Output of a DFT surrogate for real and hypothetical materials (not simulated directly)

ML-r²SCAN run on BeCo6P4 [P-6m2], neutral Be vacancy, Be-rich finished: formation energy = 0.06 eV
ML-r²SCAN run on AuRhSn₂ [Cmcm] finished: formation energy = -0.29 eV per atom